Machine-learning estimates (not calculations).

monolayer HfS2 on Al(100) by ML-r²SCAN+rVV10 with HSE06 band edges (remark: this method failed a lab check) => barrier height ΦBn 0.31 eV
monolayer GaSe on Pd(100) by ML-r²SCAN+rVV10 with HSE06 band edges (remark: this method failed a lab check) => barrier height ΦBn 1.20 eV
TaC(100)–1L-InSe interface by ML-r²SCAN+rVV10 with HSE06 band edges (remark: this method failed a lab check) => barrier height ΦBn -0.01 eV
Ru(0001)–1L-BiOBr interface by ML-r²SCAN+rVV10 with HSE06 band edges (remark: this method failed a lab check) => barrier height ΦBn -0.49 eV
monolayer GaS on Cu3Au(111) by ML-r²SCAN+rVV10 with HSE06 band edges (remark: this method failed a lab check) => barrier height ΦBn 0.63 eV
monolayer PtTe2 on Cr(110) by ML-r²SCAN+rVV10 with HSE06 band edges (remark: this method failed a lab check) => barrier height ΦBn 1.03 eV
Nb2CS2–1L-SnSe2 interface by ML-r²SCAN+rVV10 with HSE06 band edges (remark: this method failed a lab check) => barrier height ΦBn 0.64 eV
monolayer HfSe2 on Sc(10-10) by ML-r²SCAN+rVV10 with HSE06 band edges (remark: this method failed a lab check) => barrier height ΦBn 0.27 eV
TaC(100)–1L-MoSSe (S side down) interface by ML-r²SCAN+rVV10 with HSE06 band edges (remark: this method failed a lab check) => barrier height ΦBn 0.18 eV
Au(110)–1L-HfSe2 interface by ML-r²SCAN+rVV10 with HSE06 band edges (remark: this method failed a lab check) => barrier height ΦBn 0.23 eV
Bi(01-12)–1L-WS2 interface by ML-r²SCAN+rVV10 with HSE06 band edges (remark: this method failed a lab check) => barrier height ΦBn 0.52 eV
IrTe2–1L-MoSe2 interface by ML-r²SCAN+rVV10 with HSE06 band edges (remark: this method failed a lab check) => barrier height ΦBn 0.98 eV
Pd(110)–1L-antimonene interface by ML-r²SCAN+rVV10 with HSE06 band edges (remark: this method failed a lab check) => barrier height ΦBn 1.03 eV
Ti2CCl2–1L-TiS3 interface by ML-r²SCAN+rVV10 with HSE06 band edges (remark: this method failed a lab check) => barrier height ΦBn 0.33 eV
monolayer SnS on PdTe2 by ML-r²SCAN+rVV10 with HSE06 band edges (remark: this method failed a lab check) => barrier height ΦBn 1.31 eV
TiSe2–1L-MoSSe (S side down) interface by ML-r²SCAN+rVV10 with HSE06 band edges (remark: this method failed a lab check) => barrier height ΦBn 1.03 eV